compound	functional	valence offset (film less substrate) [eV]
Fd-3m ZnGa2O4(110) on I4/mmm Ca4As2O(101), fit 3	ML-r²SCAN+rVV10 with HSE06 band edges	-3.4
KCl(110) deposited on Cs2HgO2(001)	ML-r²SCAN+rVV10 with HSE06 band edges	-2.2
Ag2BaS2(10-11) deposited on ε-GaSe(0001)	ML-r²SCAN+rVV10 with HSE06 band edges	0.7
Cc Cu2SiS3(010) on P-3m1 CaZn2As2(10-11)	ML-r²SCAN+rVV10 with HSE06 band edges	-1.0